A fitted model's guesses for known or invented materials.

When the a-SiO2/a-HfO2 heterostructure with a ternary oxide interlayer of 75 cation% Ra and 25 cation% Be is calculated with ML-r2SCAN (remark: a learned potential made the glass; this method failed a lab check; the HfO2 is largely crystalline), the threshold shift is -0.974 V. We ran ML-r2SCAN with HSE06 band edges on N on O's site in LaInO3 in Pnma (remark: further charges may be stable) and found that its transition level above valence band (0/-1) is 1.94 eV. We ran ML-r2SCAN+rVV10 on amorphous Se61Ge28Te11 (remark: a learned potential made the glass) and found that its Young's modulus is 14.9 GPa. When P63/mmc V2AlC(0001) on F-43m BeTe(111)A, fit 3 is calculated with ML-r2SCAN+rVV10 with HSE06 band edges (remark: this method failed a lab check), the electron barrier is 1.19 eV. We ran ML-HSE06 + spin-orbit coupling on the junction between ZnTe0.5625Se0.4375 and CdS on a (001) InP substrate (remark: this method failed a lab check) and found that its hole barrier from the first layer into the second is 1.17 eV. We ran ML-r2SCAN on a neutral Mg vacancy in Mg3NbNiIr3 in P4/mmm (Mg-rich) and found that its defect formation energy is 2.40 eV. When the (201) surface of CaInSi24 in P4/mbm is calculated with ML-r2SCAN, the work function is 4.41 eV. When monoclinic Tl6SeSi3 in P2_1/m, no. 11 is calculated with ML-r2SCAN, the predicted band gap is 0.00 eV. We ran ML-r2SCAN on orthorhombic MnBaGeS4 in Fdd2, no. 43 and found that its bulk modulus is 35.0 GPa. We ran ML-r2SCAN+U on monoclinic Fe17Rb13O32 in C2, no. 5 and found that its bulk modulus is 54 GPa. When a neutral missing osmium atom (v(Os)) in hexagonal Os3FeEr2 in P6_3/mmc, no. 194 (osmium chemical potential at its upper limit) is calculated with ML-r2SCAN, the defect formation energy is 1.95 eV. We ran ML-r2SCAN on amorphous Si0.8Ge0.2O1.56N0.3 (remark: a learned potential made the glass) and found that its static dielectric constant is 4.88. We ran ML-r2SCAN on monoclinic ZnFe3 in P2_1/m, no. 11 and found that its plasma frequency is 5.72 eV. When monoclinic Re2Mg3Li2SrO12 in Cc, no. 9 is calculated with ML-r2SCAN, the hole mass is 6.4 m_e. We ran ML-r2SCAN on monoclinic InCuGeSe3 in P2_1/m, no. 11 (remark: without LO-TO splitting) and found that its top optical phonon is 212 cm⁻¹. We ran ML-r2SCAN+rVV10 with HSE06 band edges on rhombohedral KSmS2 (10-14) with a cubic AuZn (110) overlayer (remark: this method failed a lab check; 4f levels left out) and found that its electron barrier is 0.96 eV. When double-layer TaOsTe4 is calculated with ML-r2SCAN+rVV10 (remark: this method failed a lab check), the work of separation is 0.364 J/m². We ran ML-r2SCAN on orthorhombic Th2Sr2BaGe10 in Immm, no. 71 and found that its predicted band gap is 0.00 eV. We ran ML-r2SCAN on HfCo on c-BN(110) and found that its interface energy is 3.20 J/m². When a (10-10)-oriented surface of hexagonal NbSnSe2 in P6_3/mmc, no. 194 is calculated with ML-r2SCAN, the work function is 4.41 eV. When tetragonal SnMgAg2Se4 in I-42m, no. 121 is calculated with ML-r2SCAN and r2SCAN+rVV10, the static permittivity is 10.0. We ran ML-r2SCAN+rVV10 on amorphous PbO-In2O3 (molar ratio 77.3:22.7) (remark: a learned potential made the glass) and found that its density is 7.72 g/cm³. When monoclinic Sn4PtNi3 in P2_1/m, no. 11 is calculated with ML-r2SCAN, the mean linear thermal expansion at 300 K is 12.4 ppm/K. When MgPdSn4 in I4/mcm is calculated with ML-r2SCAN, the plasma frequency is 4.85 eV.